Machine-learning estimates for real and hypothetical materials (not simulated directly)

| Crystal | Symmetry | Theory | High-frequency relative permittivity |
|---|---|---|---|
| LaBr3 | Cmcm | ML-r2SCAN and r2SCAN+rVV10 | 4.17 |